Estimates from a network trained on simulations.

Formula; Space group; System; Functional; Remark; Result
In3PO4; P63; Sn on In's site, in the growth that favours it most; ML-r²SCAN with HSE06 band edges; further charges may be stable; E_f(q = +1, EF = E_VBM) 0.37 eV
BNO4; #65; -; ML-r²SCAN shifted to the HSE06 gap; -; birefringence Δn at 589 nm 0.28
La3Ni8Pd; #47; -; ML-r2SCAN; -; ρ × λ (best axis) 20.0 ×10⁻¹⁶ Ω m²
Au7MgAl2; I4/mmm; -; ML-r2SCAN; -; speed of sound (transverse waves) 1.38 km s⁻¹
Y2AuO4; #139; -; ML-r2SCAN; -; g(EF) 0.080 per eV per atom
Nb3N2; #167; -; ML-r2SCAN; -; volume per atom 12.5 Å^3/atom
Co3Ir2Zn3; #189; -; ML-r2SCAN; -; ε1 at 633 nm -4.8
CoAl2Te2Se2; #1; at a temperature of 300 K; ML-r²SCAN+rVV10; -; median relaxation time of heat-carrying phonons 45 ps
BaSrLi12Cd4O12; #62; -; ML-r2SCAN; -; gap to the next-higher conduction band 0.61 eV
Cu2CoAs; #123; -; ML-r2SCAN; -; optical reflectivity R at 450 nm 51.5 %
InSb; #186; tin incorporated on the indium sublattice; ML-r²SCAN+rVV10 with HSE06 band edges; further charges may be stable; (+1/0) defect level below the bottom of the conduction band 0.00 eV
Sc4Pd3In; #166; -; ML-r2SCAN; -; B/G ratio 3.04